Estimates for ideal, clean interfaces

compound	theory	remark	work of separation [J/m^2]
Fm-3m Rh(111) on I-42d CaGeN2(001)	ML-predicted r2SCAN+rVV10	this method failed a lab check: work of separation	2.85